KCuHfSe2S (Cmcm, #63), at T = 300 K by ML-r2SCAN+rVV10 → κ_lat (grain size 100 nm) 1.76 W/(m·K)
SrCsHoSe3 (P21/m, #11), at T = 300 K by ML-r²SCAN → κ_lat (grain size 100 nm) 1.21 W/(m·K)
Sr14NiCoO16 (Pmmm, #47), at T = 300 K by ML-r2SCAN+U → κ_lat (grain size 100 nm) 2.42 W/(m·K)
InSb3S6 (R3m, #160), at T = 300 K by ML-r2SCAN+rVV10 → κ_lat (grain size 100 nm) 1.02 W/(m·K)
Ca6Al2GeO11 (P21/c), at 300 K by ML-r²SCAN → κ_lat (grain size 100 nm) 2.10 W/(m·K)
NaAg7F8 (Pnma), at 300 K by ML-r2SCAN+rVV10 → κ_lat (grain size 100 nm) 0.93 W/(m·K)
Na5VWS8 (P-4), at 300 K by ML-r²SCAN → κ_lat (grain size 100 nm) 0.53 W/(m·K)
K3Eu(PO4)2 (P21/m, #11), at T = 300 K by ML-r²SCAN → κ_lat (grain size 100 nm) 1.07 W/(m·K)
Ra2CaC12O12 (P42/mnm, #136), at T = 300 K by ML-r²SCAN → κ_lat (grain size 100 nm) 1.28 W/(m·K)
NiGaO3 (P-1, #2), at T = 300 K by ML-r2SCAN+U → κ_lat (grain size 100 nm) 8.2 W/(m·K)
SrB4Se7 (Pmn21, #31), at T = 300 K by ML-r²SCAN → κ_lat (grain size 100 nm) 1.75 W/(m·K)
Cu2Al2TeSe3 (C2), at 300 K by ML-r²SCAN → κ_lat (grain size 100 nm) 2.52 W/(m·K)
GeSb2Se4 (R3m, #160), at T = 300 K by ML-r2SCAN+rVV10 → κ_lat (grain size 100 nm) 1.14 W/(m·K)
KBe2MoF8 (R-3, #148), at T = 300 K by ML-r2SCAN+U → κ_lat (grain size 100 nm) 1.28 W/(m·K)
Li7La8PaGe7O32 (Pnma), at 300 K by ML-r²SCAN → κ_lat (grain size 100 nm) 1.81 W/(m·K)
Rb14Si7Sb2Se17 (P21/c, #14), at T = 300 K by ML-r2SCAN+rVV10 → κ_lat (grain size 100 nm) 0.330 W/(m·K)
BiOBr (P4/nmm), at 300 K by ML-r2SCAN+rVV10 → κ_lat (grain size 100 nm) 2.77 W/(m·K)
CaSnF6 (R-3, #148), at T = 300 K by ML-r2SCAN+U → κ_lat (grain size 100 nm) 1.28 W/(m·K)
K2NiP2 (Cmcm, #63), at T = 300 K by ML-r²SCAN → κ_lat (grain size 100 nm) 1.29 W/(m·K)
B2AsSb (P-4m2), at 300 K by ML-r²SCAN → κ_lat (grain size 100 nm) 47 W/(m·K)
Ag7TaS6 (Cmc21, #36), at T = 300 K by ML-r2SCAN+rVV10 → κ_lat (grain size 100 nm) 0.339 W/(m·K)
InSr2(PO4)3 (P-1), at 300 K by ML-r2SCAN+U → κ_lat (grain size 100 nm) 1.17 W/(m·K)
LiCr(SeO3)2 (P3, #143), at T = 300 K by ML-r2SCAN+U → κ_lat (grain size 100 nm) 2.93 W/(m·K)
GdWO4 (Cmcm), at 300 K by ML-r2SCAN+U → κ_lat (grain size 100 nm) 4.8 W/(m·K)